1. BaCaBiSbO6 in P222, Ba on Ca's site: ML-DFT-HSE06 (remark: further charges may be stable) transition level above valence band (0/-1) 3.20 eV
2. ScSbTe3 in P21/m, Sb on Te's site: ML-DFT-HSE06 (remark: further charges may be stable) transition level above valence band (0/-1) 0.00 eV
3. Y2CuPdO6 in P21/c, Tb dopant on a Pd site: ML-DFT-HSE06 (remark: further charges may be stable; 4f levels left out) transition level above valence band (0/-1) 0.23 eV
4. indium phosphide in F-43m, C dopant on a P site: ML-r²SCAN+rVV10 with HSE06 band edges (remark: further charges may be stable) transition level above valence band (0/-1) 0.05 eV